At the ML model of the study of adsorption in HSE06+D4 (starting from r2SCAN's structures) level, the (100) cubic HfNb₂O₇ surface (space group No. 205) shows an E_ads of NH₃ (HSE06+D4) of -1.6 eV.
According to ML-RPBE, the (112̄1) hexagonal Pt₂As surface (space group No. 189) has a hydrogen adsorption energy calculated with the RPBE functional of -0.3 eV.
According to an ML model of the study of adsorption in HSE06+D4 (starting from r2SCAN's structures), the (011̄) triclinic VCdBi₃S₂O₆ surface (space group No. 2) has a hydrogen adsorption energy E_ads at the HSE06-D4 level of -0.1 eV.
At the ML-RPBE level, the (100) surface of SbSn2 (space group P42/mnm) shows an oxygen adsorption energy calculated with the RPBE functional of 0.8 eV.
At the ML-RPBE level, the (103) surface of V2ZnSiRh4 (space group I4/mmm) shows an oxygen adsorption energy calculated with the RPBE functional of -1.4 eV.
At the ML-RPBE level, the (221) cubic Y₃BBi surface (space group No. 221) shows an OOH adsorption energy (RPBE) of 1.3 eV.
According to ML-DFT (r2SCAN), the (001) orthorhombic Mn₈Pd surface (space group No. 42) has a r²SCAN adsorption energy of O of -1.6 eV.
At the ML-RPBE level, the (131) monoclinic Ti₄CTe₅ surface (space group No. 12) shows a hydrogen adsorption energy calculated with the RPBE functional of 0.1 eV.
According to an ML model of the study of adsorption in HSE06+D4 (starting from r2SCAN's structures), the (0001) trigonal Fe₄CuC₃Pb surface (space group No. 156) has a hydrogen adsorption energy E_ads at the HSE06-D4 level of -0.3 eV.
At the ML model of the study of adsorption in HSE06+D4 (starting from r2SCAN+rVV10's structures) level, the (110) orthorhombic C₆H₅CuOS surface (space group No. 19) shows a hydrogen adsorption energy E_ads at the HSE06-D4 level of 0.3 eV.
According to ML-RPBE, the (131̄) monoclinic SrMg₃Ga₂ surface (space group No. 12) has an OH adsorption energy (RPBE) of -1.6 eV.
According to ML-DFT (r2SCAN), the (112) tetragonal Zn₃In₄Fe₂Mo₃ surface (space group No. 128) has a r²SCAN adsorption energy of H of -0.8 eV.
According to ML-RPBE, the (101) surface of Fe3N (space group P42/mcm) has a COOH adsorption energy (RPBE) of -1.0 eV.
At the ML model of the study of adsorption in HSE06 (starting from r2SCAN's structures) level, the (0001) surface of Sc3Fe2Zr6In4Al6 (space group P-3c1) shows an E_ads of CO (HSE06) of -2.3 eV.
According to an ML model of the study of adsorption in HSE06+D4 (starting from r2SCAN's structures), the (114) tetragonal Pd₇Au surface (space group No. 139) has a hydrogen adsorption energy E_ads at the HSE06-D4 level of -0.9 eV.
At the ML model of the study of adsorption in HSE06+D4 (starting from r2SCAN's structures) level, the (104) surface of Ba5B18 (space group P4/mmm) shows a chlorine adsorption energy E_ads at the HSE06-D4 level of -2.8 eV.
At the ML-RPBE level, the (102) surface of Fe4SiSb (space group P4/mmm) shows an OH adsorption energy (RPBE) of -0.3 eV.
According to an ML model of the study of adsorption in HSE06 (starting from r2SCAN+rVV10's structures), the (311) surface of CdGe2 (space group Fddd) has a DFT-HSE06 adsorption energy of atomic hydrogen of 0.1 eV.
According to ML-RPBE, the (103) tetragonal YTa₂Ge₄IrRu₅ surface (space group No. 107) has an OOH adsorption energy (RPBE) of 2.2 eV.
At the ML model of the study of adsorption in HSE06+D4 (starting from r2SCAN's structures) level, the (010) monoclinic Sr₃MgPd surface (space group No. 8) shows a hydrogen adsorption energy E_ads at the HSE06-D4 level of -0.8 eV.
According to ML-RPBE, the (001) orthorhombic NbCo surface (space group No. 67) has a CO adsorption energy (RPBE) of -1.9 eV.
According to ML-DFT (r2SCAN), the (001) surface of LaCoSi (space group P4/nmm) has a r²SCAN adsorption energy of O of -2.0 eV.
At the ML-RPBE level, the (110) surface of Bi2CuTiS5 (space group Cmc21) shows a nitrogen adsorption energy calculated with the RPBE functional of 1.1 eV.
According to ML-RPBE, the (100) surface of MgIrAs (space group F-43m) has a carbon adsorption energy calculated with the RPBE functional of 2.9 eV.
At the ML-RPBE level, the (111) cubic ScGe₃ surface (space group No. 221) shows an oxygen adsorption energy calculated with the RPBE functional of -0.3 eV.
At the ML-RPBE level, the (001) monoclinic La₃Sn₆Si₂ surface (space group No. 8) shows a nitrogen adsorption energy calculated with the RPBE functional of 0.0 eV.
At the ML-RPBE level, the (001) tetragonal Sc₁₀Ge₃Sb₃ surface (space group No. 140) shows a hydrogen adsorption energy calculated with the RPBE functional of -0.7 eV.
At the ML-DFT (r2SCAN) level, the (11-20) surface of U3Si8Ni15W7Au (space group P3m1) shows a DFT-r2SCAN H₂O adsorption energy of -1.0 eV.
At the ML model of the study of adsorption in HSE06+D4 (starting from r2SCAN's structures) level, the (112̄0) rhombohedral Au₄RhGaMg₄ surface (space group No. 160) shows a hydrogen adsorption energy E_ads at the HSE06-D4 level of -0.5 eV.
At the ML model of the study of adsorption in HSE06 (starting from r2SCAN+rVV10's structures) level, the (101) surface of PdAl8 (space group I4/mmm) shows an E_ads of CO (HSE06) of -0.7 eV.
At the ML model of the study of adsorption in HSE06+D4 (starting from r2SCAN's structures) level, the (100) monoclinic C₈H₈N₂O₄S₂ surface (space group No. 14) shows a fluorine adsorption energy E_ads at the HSE06-D4 level of 0.9 eV.
At the ML model of the study of adsorption in HSE06 (starting from r2SCAN's structures) level, the (101̄0) hexagonal Y₅GeSb₃ surface (space group No. 193) shows a DFT-HSE06 adsorption energy of atomic sulfur of -2.9 eV.